Machine-learning estimates, not calculations

Within estimated HSE06, C on N's site next to La on Al's site in wurtzite AlN in P63mc (remark: shallow levels aren't counted) is found to have an energy of the 0/-1 transition below the conduction band bottom of 3.04 eV.